These calculated values have been blurred a little, so none is exact

Q: What does approximate HSE06 give for the Ba_Hf-Cu_i pair in m-HfO2?
A: The energy of the +2/+1 transition above the valence band top is 1.34 eV.

Task: estimate the approximate HSE06 result for a complex of C substituting for Al and the C_O substitutional defect at nearest-neighbour separation in α-Al2O3 (remark: the host may rearrange around C_Al–C_O(+4); a level of C_Al–C_O may be missing).
Answer: stabilization energy of the pair in C_Al(+1) + C_O(+3) → C_Al–C_O(+4) 2.84 eV

Q: What does approximate HSE06 give for the first-neighbour pair formed by one B atom in place of a host Si atom and the Si vacancy in 4H-SiC (remark: B_Si–v_Si(-4) may not be converged; B_Si–v_Si can rearrange into a lower defect; v_Si can rearrange into a lower defect)?
A: The binding energy of the complex formed via B_Si(-1) + v_Si(-3) → B_Si–v_Si(-4) is -1.26 eV.